A fitted model's guesses for possibly hypothetical materials (not simulated directly):

We ran ML-r²SCAN on a RhGa contact to Cd2SeTe (110) and found that its interface energy is 0.96 J/m².